A fitted model's guesses for materials that may not exist (not simulated directly)

Rh (110)/CuInTe$_2$ (110) interface by ML-r2SCAN+rVV10 with HSE06 band edges (remark: this method failed a lab check) → E$_c$ − E$_F$ at the interface 0.31 eV
Fe$_2$TlLiBr$_8$ (P4mm, #99) by ML-r2SCAN+U → ΔE$_f$ -0.88 eV atom⁻¹